Estimates, from a fitted model

Table. ML-estimated elastic stiffness constant C11 [GPa].
Sr<sub>0.2</sub>Ca<sub>0.8</sub>VO<sub>2.93</sub>: 311
Se<sub>0.95</sub>S<sub>0.05</sub>: 18.8
Se3XeF20: 13.9
YbTl<sub>4</sub>PbI<sub>9</sub>: 24.7
Fe<sub>0.93</sub>Co<sub>0.07</sub>Pt [#123]: 335
Fe2.925Sr0.081Mg0.069Al1.9Si2.96Ge0.04O12: 303
AgMn: 116
Ag<sub>0.94</sub>Au<sub>0.06</sub>: 133
Li<sub>0.3</sub>Ta<sub>0.98</sub>Mo<sub>0.02</sub>S<sub>2</sub>: 155
WNbNi: 388
MnGaPd<sub>2</sub>: 149